TiN(100) deposited on YTaO4(001) was studied in ML-r2SCAN+rVV10 with HSE06 band edges (remark: this method failed a lab check), where its electron barrier equals 0.77 eV.
a VPt/4H-SiC(0001) Schottky junction was studied in ML-r2SCAN with HSE06 band edges (remark: this method failed a lab check), where its electron barrier equals 1.72 eV.
Within ML-r²SCAN, a ScY electrode on amorphous Al2O3, with 2 O/nm² at the interface (remark: a learned potential made the glass) is found to have a unrelaxed work of separation of 4.14 J/m².
Within ML-r²SCAN, a-SiO2/(Sc,Tl)Ox/a-HfO2 (Sc:Tl = 75:25 in the interlayer) (remark: a learned potential made the glass; this method failed a lab check; the HfO2 is largely crystalline) is found to have a threshold shift of -0.397 V.
Within ML-r²SCAN, tetragonal Zr8GaRh3 (P4/mmm) is found to have a plasma frequency of 3.61 eV.
single-layer GaS contacted by VN(100) was studied in ML-r2SCAN+rVV10, where its unrelaxed work of separation equals 0.49 J/m².
Within ML-r²SCAN, tetragonal Ru2YIn (P4/mmm) is found to have a predicted band gap of 0.00 eV.
Within ML-r2SCAN+rVV10, triclinic C11H12ClFN2O2 (P-1) is found to have a hole mass of 9.9 m_e.
Within ML-r²SCAN, monoclinic Ag8In2Sn (C2/m) is found to have a bulk modulus of 87 GPa.
monoclinic Y3Te2Pd2Pt19 (P2/m) was studied in ML-r2SCAN+rVV10, where its energy of formation equals -0.54 eV per atom.
Within ML-r²SCAN, triclinic Ca10InTa5O24 (P1) is found to have a mean electron mass of 1.57 electron masses.
Within ML-DD-RSH-CAM, Rh on Ca's site in CaZrSi2O7 (C2) (remark: further charges may be stable) is found to have a transition level above valence band (0/-1) of 6.47 eV.
Within ML-r2SCAN+rVV10 with HSE06 band edges, the Ru(0001)/TiO2(110) (rutile type) interface is found to have an electron barrier of 0.52 eV.
Within ML-PBEsol + spin-orbit coupling, tetragonal Y5Ti5Ge2BiSb (I4/mcm) is found to have a resistivity at 300 K of 129 μΩ cm.
Within ML-r2SCAN+U and HSE06, triclinic Ge2Mn2CrO9 (P-1) is found to have a static permittivity of 12.2.
WSi2(001) deposited on GaP(110) was studied in ML-r2SCAN+rVV10 with HSE06 band edges (remark: this method failed a lab check), where its electron barrier equals 1.29 eV.